crystal, symmetry, functional, ħω_p [eV]
Mg5Ge5Pt2Au3, Pnma, ML-r²SCAN, 4.02
orthorhombic YPd2Ga3, Cmcm, ML-r²SCAN, 4.12
tetragonal TlRh3O6, I4mm, ML-r²SCAN, 1.66
monoclinic SrSb2Zn4, C2, ML-r²SCAN, 1.35
PdMg6, P4/mmm, ML-r²SCAN, 6.35
tetragonal Rh3SeCu2, P4/mmm, ML-r²SCAN, 4.53
orthorhombic Se2LaAl2, Cmcm, ML-r²SCAN, 3.12
hexagonal Ag5Mg3F12, P-62m, ML-r²SCAN, 0.59
TiCo2, P-3m1, ML-r²SCAN, 3.53
orthorhombic MoNiAgPt, Pmmm, ML-r²SCAN, 5.47
Mg4GeP, P-4, ML-r²SCAN, 3.65
Ca8La2Zr6AlSi12Pd3, P-62m, ML-r²SCAN, 1.85